Estimated by a model fitted to DFT

compound & functional & remark & result \\
\hline
PbTe(100) on CsPbF3(100) & ML-r2SCAN+rVV10 & - & interface separation energy 0.4 J/m^2 \\
hexagonal La(0001) on SrCaSi(001) & ML-r2SCAN+rVV10 & this method failed a lab check: work of separation & interface separation energy 1.3 J/m^2 \\
HoTe(100) on Na(100) & ML-r2SCAN+rVV10 & - & interface separation energy 0.6 J/m^2 \\
LaSn3(100) on BaTe2(112) & ML-r2SCAN+rVV10 & this method failed a lab check: work of separation & interface separation energy 0.9 J/m^2 \\
Ni(111) on MgBr2(0001) & ML-r2SCAN+rVV10 & this method failed a lab check: work of separation & interface separation energy 0.4 J/m^2 \\
Hf3Al3C5(0001) on Ti(10-10) & ML-r2SCAN+rVV10 & - & interface separation energy 3.5 J/m^2 \\
GeF2(101) on KLaTe2(10-14) & ML-r2SCAN+rVV10 & - & interface separation energy 0.5 J/m^2 \\
rhombohedral InSe(0001) on cubic CdS(110) & ML-r2SCAN+rVV10 & - & interface separation energy 0.2 J/m^2 \\
NiSi2(111) on HfRu(110) & ML-r2SCAN+rVV10 & - & interface separation energy 3.8 J/m^2 \\
SrBi2O4(100) on Ag2O3(010) & ML-r2SCAN+rVV10 & - & interface separation energy 1 J/m^2 \\
CsBr(110) on TbNiSb(110) & ML-r2SCAN+rVV10 & - & interface separation energy 0.8 J/m^2 \\
Pm-3m ScPd3(111) on Pm-3m BaNbO3(100) & ML-r2SCAN+rVV10 & - & interface separation energy 2 J/m^2 \\
YPt3(100) on Ba2ZrO4(110) & ML-r2SCAN+rVV10 & this method failed a lab check: work of separation & interface separation energy 1.4 J/m^2 \\
P63/mmc Nb2GaC(0001) on R3c ZnSnO3(11-20) & ML-r2SCAN+rVV10 & this method failed a lab check: work of separation & interface separation energy 4.2 J/m^2 \\
hexagonal La(0001) on NbAs(101) & ML-r2SCAN+rVV10 & - & interface separation energy 3 J/m^2 \\
Co2MnAl(110) on ScPdSb(110) & ML-r2SCAN+rVV10 & this method failed a lab check: work of separation & interface separation energy 2.7 J/m^2 \\
P-43m Cu3TaTe4(110) on C2/m Zn2V2O7(110) & ML-r2SCAN+rVV10 & - & interface separation energy 0.5 J/m^2 \\
Sr(001)/LiYF4(101) interface & ML-r2SCAN+rVV10 & this method failed a lab check: a work of adhesion's change between two substrates & work of interfacial separation per unit area 0.5 J/m^2 \\
TaN(11-20) [P-6m2] on PbClF(001) & ML-r2SCAN+rVV10 & this method failed a lab check: work of separation & interface separation energy 1.2 J/m^2 \\
NiSb(0001) on LiZnN(100) & ML-r2SCAN+rVV10 & this method failed a lab check: work of separation & interface separation energy 1.9 J/m^2 \\
Fm-3m PbF2(110) on Pm-3m CsPbBr3(110) & ML-r2SCAN+rVV10 & - & interface separation energy 0.3 J/m^2 \\
Zr5Si3(10-10) on Zr2InN(0001) & ML-r2SCAN+rVV10 & - & interface separation energy 3.9 J/m^2 \\
MgPd(110) on YSe(100) & ML-r2SCAN+rVV10 & - & interface separation energy 1.3 J/m^2 \\
NiSi2(111) on Sc3InN(100) & ML-r2SCAN+rVV10 & - & interface separation energy 2.8 J/m^2 \\